Estimates for ideal, clean interfaces

{"formula": "Al-terminated AlB₂(0001) covered by Na(110)", "xc": "estimated r2SCAN+rVV10", "remark": "this method has passed no lab check, and failed one on pairs that react", "work of separation [J/m^2]": 0.95}
{"formula": "P4/mmm CuAu(001) on I-42d CuGaTe2(110)", "xc": "estimated r2SCAN+rVV10", "remark": "this method failed a lab check: work of separation", "work of separation [J/m^2]": 1.66}
{"formula": "monoclinic Ta₂Te₃(20-1) with a cubic ZrMo₂(111) overlayer", "xc": "estimated r2SCAN+rVV10", "work of separation [J/m^2]": 1.79}
{"formula": "CsCl-type TmTl(110) with a bcc Nb(100) overlayer", "xc": "estimated r2SCAN+rVV10", "work of separation [J/m^2]": 2.71}